crystal & symmetry & system & functional & remark & result \\
\hline
tetragonal ordered CsCdBr0.75Cl2.25 & I4/mcm & for T = 300 K & ML-r2SCAN+rVV10 & - & lattice contribution to the thermal conductivity 0.57 W/(m·K) \\
KErMo2O8 & Pbcn & - & ML-r2SCAN shifted to the HSE06 gap & - & long-wavelength Δn 0.0245 \\
hexagonal LuAgSn & P6_3mc & - & ML-r2SCAN & - & imaginary part of the interband dielectric function at 3 eV 14.4 \\
CsKLi2Be2F8 & P21212 & - & ML-r2SCAN shifted to the HSE06 gap & - & Abbe number 116 \\
monoclinic K2Zn2Mo3O12 & P2_1/c & - & ML-r2SCAN+SOC & - & conduction-band spin splitting 0.0 meV \\
FrK4Cl5 & Immm & - & ML-r2SCAN+rVV10 & - & V/N 33.3 Å^3/atom \\
monoclinic Y2TaS5 & P2_1/m & - & ML-r2SCAN+rVV10 & - & cohesive energy (E_coh) 5.98 eV/atom \\
monoclinic AgMgInTe3 & Cm & substitutional Sr impurity at the Ag site (Sr_Ag) & ML-r2SCAN+rVV10 with HSE06 band edges & further charges may be stable & (1+/0) charge transition level below the CBM 0.01 eV \\
Zn6CuSn & P3m1 & - & ML-r2SCAN & - & imaginary part of the interband dielectric function at 0.5 eV 142 \\
tetragonal Ca3La2V8Se8O12(110) surface & I-4 & - & ML-r2SCAN+U & - & predicted energy gap at the surface 0.33 eV \\
Ga0.875In0.125As/AlAs heterojunction on InP(001) & - & - & ML-HSE06+SOC & - & predicted E_g(AlAs) 1.66 eV \\
LiBaN & Pnma & - & ML-r2SCAN+rVV10 & - & V/N 19.4 Å^3/atom \\